This document contains no calculations or measurements, only machine-learned estimates of what each named method would give. Some random noise has been added.

If surrogate r2SCAN+rVV10 is used for a film of Ag (111) on Mo-terminated Mo2B (001) (CuAl2 type) with 9.8 N atoms per square nanometre at the interface (remark: this method has passed no lab check, and failed one on pairs that react), the resulting work of separation is 1.2 J/m^2.
The segregation energy obtained with surrogate r2SCAN meta-GGA for Zn occupying one Si site at the buried interface of TiIr-covered Si (110) (remark: an idealized interface) is about -2.2 eV.
The table lists the surrogate r2SCAN+rVV10 separation energy per unit area (after relaxation, impurity kept on the side that minimizes the energy) for the Ru (0001)-on-B-terminated HfB2 (0001) (aluminium diboride type) interface carrying B at a dose of 1.2e15 cm^-2 (remark: this method has passed no lab check, and failed one on pairs that react) as about 3.8 J/m^2.
With surrogate HSE06 hybrid DFT, the binding energy E_b for neutral defects (isolated defects minus complex) for a pair made of an iron substitutional and a sodium substitutional in diamond-cubic Ge (Fd-3m, #227) is about 1.48 eV.
Question: For Ti at an interstitial site next to Ti at a substitutional site in silicon (Si), what is the E_b for neutral pair from neutral constituents (energy released on pairing) in surrogate HSE06 hybrid DFT? Answer: 1.56 eV.
Checked the surrogate HSE06 hybrid DFT binding energy of the complex (positive if bound) for neutral pair from neutral constituents for Mg on Ge's site next to Sr on Si's site in zinc-blende SiGe (F-43m, an ordered alloy) and got 2.3 eV.
Note on Sc at an interstitial site at the plane of contact between amorphous ScTaO4 and SiGe (001) (remark: an idealized interface; a learned potential made the glass): bulk-to-interface transfer energy (dopant energy at the best interface site minus that in the semiconductor) with surrogate r2SCAN meta-GGA is -4.8 eV.
If surrogate HSE06 hybrid DFT is used for a substitutional Ba atom paired with a substitutional vanadium atom in α-germanium, the resulting binding energy for neutral defects (positive = bound) is about 2.5 eV.
The surrogate r2SCAN+rVV10 number for the relaxed work of separation of an interface holding 1.3e15 S atoms per square centimetre between Mo (110) and Sc2O3 (110) (bixbyite type) (remark: this method failed a lab check: a work of adhesion's change between two substrates) is 0.8 J/m^2.
With exchange and correlation described by surrogate HSE06 hybrid DFT, the complex binding energy (sum of the two neutral formation energies minus that of the neutral pair) for an added Fe atom on top of the layer with one vanadium atom adsorbed on the sheet as its nearest neighbour in 1L MoS2 is about 1.8 eV.
The entry for interstitial Cl next to interstitial Ni in cubic Sc2O3 (Ia-3) records the surrogate HSE06 hybrid DFT association energy (energy released on pairing) for neutral pair from neutral constituents as about 3.9 eV.
Evaluating the E_b (positive if bound) for neutral defects for a Ru–Y defect pair (Ruᵢ–Y_{Ge}) in zinc-blende Si₀.₅Ge₀.₅ (F4̄3m, cubic, alloy in an ordered configuration) with surrogate HSE06 hybrid DFT gives 2.8 eV.
The entry for the Re$_\text{Si}$-Co$_\text{i}$ associate in hafnon (hafnium silicate) records the surrogate HSE06 hybrid DFT binding energy E$_b$ (isolated defects minus complex) for neutral defects as 5.6 eV.
The interstitial trapping energy obtained with surrogate HSE06 hybrid DFT for a vacancy whose nearest neighbours include four S in diamond cubic Si with the vanadium interstitial attached (remark: all defects neutral) is 0.6 eV.
In this work, the relaxed separation work (lower of the values for leaving the impurity on the film or on the substrate) for an overlayer of Au (111) on Ti-terminated TiB2 (0001) (aluminium diboride type) with Zr impurities at 1.8e14 cm⁻² at the buried interface (remark: this method has passed no lab check, and failed one on pairs that react) at the surrogate r2SCAN+rVV10 level is 4.6 J/m^2.
Entry for Mg at a site normally held by Si at the interface that Si (111) forms with WGe2 (remark: an idealized interface): surrogate r2SCAN meta-GGA interface segregation energy = about -3.3 eV.
Here the work of separation for the Cu (111)/Ti-terminated Ti5Si3 (10-11) (Mn5Si3 type) interface with P at a dose of 4.9e14 cm^-2 (remark: this method has passed no lab check, and failed one on pairs that react) is given by surrogate r2SCAN+rVV10 as 1.9 J/m^2.
[surrogate HSE06 hybrid DFT] The binding energy (positive if they attract) (between neutral defects) for a substitutional gold dopant complexed with a substitutional beryllium dopant in α-Ge is 0.53 eV.
